Calculated results with some random noise added

{"compound": "SiC", "system": "Ga in interstitial configuration with charge +3, 3C", "method": "approximate HSE06", "long-range migration barrier (in all three dimensions) [eV]": 3.16}
{"compound": "Cu2O", "system": "Sn on interstitial sites with charge +2, cuprite", "method": "approximate HSE06", "activation energy for migration (in all three dimensions) [eV]": 0.17}
{"compound": "silicon", "system": "interstitial Sb in charge state +1", "method": "approximate r2SCAN", "remark": "In r2SCAN a form with the displaced host atom further from the guest, or the host further rearranged, lies up to 0.3 eV below the lowest compact form", "migration barrier (in all three dimensions) [eV]": 1.17}
{"compound": "rhombohedral LiTaO3", "system": "+1 state of F(O) diffusing via V(O)", "method": "approximate r2SCAN", "rate-limiting migration barrier (at least along [1 2 -1]) [eV]": 1.51}
{"compound": "HfSiO4", "system": "Cu in interstitial configuration, q = +1, zircon-type", "method": "approximate r2SCAN", "migration enthalpy (along [0 0 1]) [eV]": 0.01}
{"compound": "BN", "space_group": "P63/mmc", "system": "C migration by the interstitial mechanism, hexagonal, charge -2", "method": "approximate HSE06", "energy barrier for diffusion (excluding formation) (within the (0 0 1) plane) [eV]": 1.24}
{"compound": "Co", "system": "Co-site Sn with an adjacent Co vacancy, hcp", "method": "approximate r2SCAN", "migration barrier (in all three dimensions) [eV]": 1.25}
{"compound": "ZrO2", "space_group": "P21/c", "system": "mobile interstitial Cu [+1], monoclinic", "method": "approximate r2SCAN", "energy barrier for diffusion (excluding formation) (within the (1 0 0) plane) [eV]": 1.88}